compound, symmetry, case, functional, remark, result
InO, I4/mmm, "Ra on O's site, in the growth that favours it most", ML-r2SCAN with HSE06 band edges, further charges may be stable, formation energy ΔEf with the Fermi level at the center of the bandgap 3.88 eV
IrTe2/HfSe2 monolayer junction, -, -, ML-r2SCAN+rVV10, -, unrelaxed interfacial cleavage energy 0.28 J m-2
TaTl2VO8, P2/c, (010) surface, ML-r²SCAN, -, E_surf 0.62 J m-2
monoclinic BeZn2Si4NiP8, C2/c, -, ML-r²SCAN, -, direction-averaged coefficient of linear thermal expansion (CLTE) at room temperature 5.5 10⁻⁶/K
monoclinic Ti15GeS17, Pc, "(S_Ti + Ti_S) defect complex, charge: 0", ML-r²SCAN, -, close anti-site pair energy 5.46 eV
rhombohedral Mg3TeO6, R-3, Sb-for-Te substitution (Sb_{Te}), ML-HSE, further charges may be stable, trap level Et − Ev (1+/0) 0.34 eV
hexagonal Ba5Al5P, P-6m2, -, ML-r²SCAN, -, formation energy from the elements -0.50 eV atom⁻¹
YB12 contact to SiGe(110), -, -, ML-r2SCAN with HSE06 band edges, this method failed a lab check, Ec − EF at the interface 0.64 eV
orthorhombic RbSmMo2O8, Pbcn, -, ML-r²SCAN, -, modulus of rigidity (G) 18.6 GPa
MgTiVN3, P3m1, -, ML-r²SCAN, -, formation energy from the elements -1.45 eV atom⁻¹
hexagonal SeIr7(0001) surface, P-6m2, -, ML-r²SCAN, -, Ead of O using r²SCAN 1.14 eV
monoclinic Cs2CeF8, C2/m, -, ML-r2SCAN+rVV10, -, effective mass (holes) 13.6 m_0
FeB(001) on a HoNiSb(110) substrate, -, -, ML-r2SCAN+rVV10, this method failed a lab check, work of separation 2.75 J m-2
face-centered cubic Pt, -, yttrium dissolved at low concentration, ML-r²SCAN, -, solution energy relative to the elemental solute -3.85 eV
NiTe2(0001) on top of Cs2SnCl6(110), -, -, ML-r2SCAN+rVV10 with HSE06 band edges, this method failed a lab check, Ec − EF at the interface 0.48 eV
La3InCrS7, P1, -, ML-r²SCAN, -, estimated energy band gap 0.84 eV
Li4(SeO4)Sn, P213, -, ML-r²SCAN, -, direction-averaged coefficient of linear thermal expansion (CLTE) at room temperature 20.3 10⁻⁶/K
film of Be3Mo on HfO2, -, -, ML-r²SCAN, a learned potential made the glass; this method failed a lab check, "effective gate work function φm,eff 3.66 eV"
tetragonal Ir2GaAl, P4/mmm, -, ML-r²SCAN, -, modulus of rigidity (G) 96 GPa
Ti2GeAl3, C2221, "Ge and Al on each other's sites, charge: 0", ML-r²SCAN, -, close anti-site pair energy 0.40 eV
film of YPt on HfO2, -, -, ML-r²SCAN, a learned potential made the glass; this method failed a lab check, "effective gate work function φm,eff 3.45 eV"
orthorhombic RuIn3(100) surface, Cmce, -, ML-RPBE, -, RPBE ΔE_ads(*H) -0.21 eV
triclinic C13H7CdNO5, P-1, "neutral O vacancy (V_{O}), O-rich", ML-r²SCAN, -, formation enthalpy 3.52 eV
YH2 on O-terminated diamond(111), -, -, ML-r2SCAN with HSE06 band edges, this method failed a lab check, Ec − EF at the interface 4.09 eV